Machine-learning estimates, not calculations

ML-estimated HSE06 gives Sn on Ga's site next to Te on N's site in wurtzite GaN (P63mc) a binding energy of the complex (Sn_Ga (q = +1) + Te_N (q = +1) ⇌ (Sn_Ga-Te_N) (q = +2), positive if bound) of -0.75 eV.

ML-HSE06 predicts that the complex formed by substitutional germanium on the aluminum site and substitutional chlorine on the oxygen site in alpha-Al2O3 (R-3c, rhombohedral) has a binding energy of the complex (Cl_O (q = -1) + Ge_Al (q = -1) ⇌ (Cl_O-Ge_Al) (q = -2), positive if bound) of 2.17 eV.

ML-HSE06 gives the complex formed by copper in an interstitial position and substitutional aluminum on the tin site in rutile SnO2 a binding energy of the complex (Al_Sn (q = -1) + Cu_i (q = +2) ⇌ (Al_Sn-Cu_i) (q = +1), positive if bound) of 1.55 eV.

estimated HSE06 gives the complex formed by a native carbon interstitial and substitutional tin on the silicon site in 4H-SiC (remark: shallow levels aren't counted) an ε(-/2-) − E_v of 2.84 eV.

surrogate r²SCAN gives C migration by the interstitial mechanism in MgO (Fm-3m) (rock-salt, charge +2) a migration barrier of 2.28 eV.

ML-HSE06 predicts that the complex formed by potassium in an interstitial position and substitutional strontium on the zinc site in wurtzite ZnO (P63mc, hexagonal) has a binding energy of the complex (Fermi energy at mid-gap, positive if bound) of 0.07 eV.

ML-HSE06 gives the complex formed by a substitutional zinc atom and a substitutional gold atom in diamond cubic Si (Fd-3m, cubic) (remark: shallow levels aren't counted) an ε(-/2-) − E_v of 1.11 eV.

estimated HSE06 predicts that the complex formed by copper in an interstitial position and carbon in an interstitial position in rutile (TiO2) has a binding energy of the complex (Fermi energy at mid-gap, positive if bound) of 0.32 eV.